Approximate values from a learned model for materials that may not exist.

According to ML-r²SCAN, MnH2 (Ibam) has an electronic permittivity by r2SCAN of 7.76.

According to ML-HSE, MgNi₂Mn₃O₈ (Imm2) has an electronic permittivity of 4.98.

According to ML-r²SCAN, CaY2PtO5 (P4/mbm) has an electronic permittivity of 5.11.

At the ML-HSE06, on the structure from r²SCAN+U level, ScVO3 (Pnma) shows an electronic permittivity of 5.01.

At the ML-r²SCAN level, Sr₂OsH₄ (Cmcm) shows an electronic permittivity of 5.76.

At the ML-HSE level, Rb₂Ni₃S₄ (Fmmm) shows an electronic permittivity of 5.17.

At the ML-HSE level, In₃GaP₄O₁₆ (Pnma) shows an electronic permittivity of 2.84.

At the ML-HSE level, CaCu₂(BO₃)₂ (I4̄2m) shows an electronic permittivity of 3.04.

According to ML-r²SCAN, Li₂PtTeO₆ (Pnn2) has an electronic permittivity by r2SCAN of 4.70.

At the ML-HSE level, Ca₂Zn₂InSn₂F₁₅ (P312) shows an electronic permittivity of 2.53.

According to ML-r²SCAN and HSE06, SrAcMgAsO₆ (P4/nmm) has an electronic permittivity of 3.74.

According to ML-r²SCANh, Ba₃Ge₂S₂ (P2/c) has an electronic permittivity of 6.62.

At the ML-HSE level, dibarium silicate (Pnma) shows an electronic permittivity of 3.22.

According to ML-r²SCAN and r²SCAN+rVV10, RbNbAgAs4O12 (P21) has an electronic permittivity of 3.60.

According to ML-HSE, Cu₃NiPd₂O₆ (I4₁22) has an electronic permittivity of 6.26.

According to ML-r²SCANh, SrMg₂Ga₂N₄ (Cm) has an electronic permittivity of 5.14.

At the ML-HSE level, GaSi₃C₃N (C222₁) shows an electronic permittivity of 6.17.

According to ML-HSE, strontium titanium trioxide (Pnma) has an electronic permittivity of 5.05.

According to ML-r²SCAN, YPF6 (R-3m) has an electronic permittivity of 2.36.

According to ML-r²SCAN, Sr₂SnS₄ (P2₁/c) has an electronic permittivity by r2SCAN of 4.92.

According to ML-r²SCAN, Sr₄ZnO₅ (Pca2₁) has an electronic permittivity of 3.68.

At the ML-r²SCAN level, MgZnSi₂As₄ (I4̄) shows an electronic permittivity by r2SCAN of 9.9.

According to ML-HSE, ZnMgAl4O8 (F-43m) has an electronic permittivity of 2.99.

According to ML-HSE, SbNO₃ (P2₁/c) has an electronic permittivity of 3.46.

At the ML-r²SCAN level, Li₄Ba₃Ge₂N₆ (R3m) shows an electronic permittivity of 5.61.

According to ML-HSE, MnAlF₅ (P4/ncc) has an electronic permittivity of 2.06.

According to ML-r²SCAN+U and HSE06, Ba₄Lu₂CdO₈ (Pcca) has an electronic permittivity of 3.85.

According to ML-r²SCAN+U+rVV10 and HSE06, Ba7ScCr7CuF40 (P1) has an electronic permittivity of 2.37.

At the ML-r²SCAN level, Cu₂CdIn₂Se₅ (C222₁) shows an electronic permittivity by r2SCAN of 10.4.

At the ML-r²SCAN level, Cu₂ZnGaInSe₅ (P1) shows an electronic permittivity by r2SCAN of 9.2.

At the ML-r²SCAN level, Al3Ga16CuSb12Te2As6 (C2/c) shows an electronic permittivity by r2SCAN of 14.3.

At the ML-r²SCAN level, Y₇O₅F₁₁ (C2) shows an electronic permittivity of 2.99.